Rough figures, taken from calculations and perturbed at random

approximate DFT (r2SCAN) run on monoclinic HfO2, diffusion of interstitial argon, neutral finished: migration barrier within the (1 0 0) plane = 1.96 eV
approximate DFT (r2SCAN) run on ordered zinc-blende Si0.5Ge0.5, diffusion of interstitial ruthenium, neutral, unpaired electrons: 2 (remark: The search reached its limit of time before it had tried every likely hop, so a lower path is likelier than usual) finished: migration energy (Em) for three-dimensional transport = 0.97 eV
approximate DFT (r2SCAN) run on zinc-blende BN, diffusion of interstitial aluminum, +1 charge state (remark: At the highest saddle the closed shell isn't the lowest electronic state) finished: migration energy (Em) for three-dimensional transport = 4.39 eV
approximate DFT (r2SCAN) run on bulk 2H-MoS2, diffusion of interstitial chlorine, +1 charge state finished: migration barrier within the (0 0 1) plane = 0.02 eV